Task: estimate the ML-r²SCAN result for a (0 1 0)-oriented surface of MgCa2S3 (Cc) (from the bulk band edges).
Answer: E_vac − E_VBM 5.44 eV

Q: What does ML-r2SCAN+rVV10 give for a (1 1 2)-oriented surface of Ca2SnSe4 (Pmmm) (from the bulk band edges)?
A: The E_vac − E_VBM is 5.59 eV.

Task: estimate the ML-r²SCAN result for a (1 0 0)-oriented surface of LaAsO3 (Pna21) (from the bulk band edges).
Answer: E_vac − E_VBM 5.52 eV

Task: estimate the ML-r²SCAN result for the (001) surface of Ca4Co3O10 (P21/c) (from the bulk band edges).
Answer: E_vac − E_VBM 4.56 eV

Task: estimate the ML-HSE06 result for a (0 1 3)-oriented surface of o-MgB12C2 (from the bulk band edges).
Answer: E_vac − E_VBM 5.71 eV

Q: What does ML-HSE06 give for the (0001) surface of ErRu3O9 (P-3m1) (from the bulk band edges) (remark: 4f levels left out)?
A: The E_vac − E_VBM is 8.20 eV.

Q: What does ML-r2SCAN+U give for a (2 4 -1)-oriented surface of Na3UF7 (Cm) (from the bulk band edges)?
A: The E_vac − E_VBM is 5.45 eV.

Q: What does ML-r²SCAN give for the (111) surface of Ra2NpN3 (Cmme) (from the bulk band edges)?
A: The E_vac − E_VBM is 1.90 eV.